{"formula": "Cd0.125Zn0.875O/Mg0.375Zn0.625O on GaN(0001)", "xc": "ML-HSE06 with spin–orbit coupling", "remark": "this method failed a lab check", "hole barrier from the first layer into the second [eV]": 0.39}